Machine-learning estimates, not calculations

Calculations on a nearest-neighbor pair of a Hf vacancy and an As_O substitution in hafnon, HfSiO4 with surrogate HSE06 yield a complex binding energy, As_O(-1) + v_Hf(-4) → As_O–v_Hf(-5) of -0.48 eV.

With ML-HSE06, we obtain for an extra, interstitial lithium atom beside interstitial iron in diamond cubic Si (Fd-3m) (remark: shallow levels aren't counted) a location of ε(+2/+1) above the valence band edge of 0.31 eV.

Calculations on B at a site normally held by Si in the first coordination shell of the Fe interstitial in sinoite (Si2N2O) with estimated HSE06 yield an energy released by the reaction B_Si(-1) + Fe_i(0) → B_Si–Fe_i(-1) of 0.4 eV.

With estimated HSE06, we obtain for B on Ti's site next to Na on Ti's site in rutile TiO2 (P42/mnm) a binding energy of the neutral pair of 1.4 eV.

Calculations on Lu occupying one Sn site as a nearest neighbour of substitutional N on the O site in rutile SnO2 with ML-predicted HSE06 yield a binding energy associated with Lu_Sn(-1) + N_O(+3) → Lu_Sn–N_O(+2) of 1.89 eV.

With ML-HSE06, we obtain for Ag on Ga's site next to interstitial Mn in β-Ga2O3 (remark: shallow levels aren't counted) a ε(+1/0) above the valence band maximum of 2.22 eV.

Calculations on the Ge_Ni–V_Ni complex in orthorhombic NiSi with ML-r2SCAN yield a migration enthalpy of 2.33 eV.

Calculations on P on As's site next to Ta on Al's site in zinc-blende AlAs with ML-predicted HSE06 yield an energy lowering upon pairing, P_As(0) + Ta_Al(+2) → P_As–Ta_Al(+2) of 0.01 eV.

Calculations on the Cu interstitial with charge 0 in Ge (Fd-3m) (diamond-cubic) with estimated HSE06 yield a migration barrier of 0.14 eV.

With estimated HSE06, we obtain for the C_N-In_Al complex in wurtzite AlN a binding energy when E_F lies at the valence band's top of 0.85 eV.

With surrogate HSE06, we obtain for the O_C-Se_Si complex in 4H-SiC (remark: shallow levels aren't counted) a transition level above valence band (+1/0) of 2.26 eV.

With estimated HSE06, we obtain for the V_S-Li_i complex in 2H-MoS2 (P63/mmc) a binding energy at E_F = the valence band's top of 0.27 eV.

Calculations on the N_O-Cl_i complex in monoclinic ZrO2 with surrogate HSE06 yield a fixed-charge binding energy (q = 0) of 0.91 eV.

With ML-estimated HSE06, we obtain for the Fe_Be-H_i complex in wurtzite BeO a binding energy (positive if they attract) (Fe_Be(-1) + H_i(-1) → Fe_Be–H_i(-2)) of 0.13 eV.

With ML-estimated HSE06, we obtain for Ag on Hf's site next to interstitial Fe in monoclinic HfO2 (P21/c) a binding energy (positive if they attract) (Fermi level at the host's own trapped hole's level) of 0.48 eV.

Calculations on Se_Ta + V_Ta complex in Ta (Im-3m) (bcc) with ML-estimated r2SCAN yield a long-range migration barrier of 1.14 eV.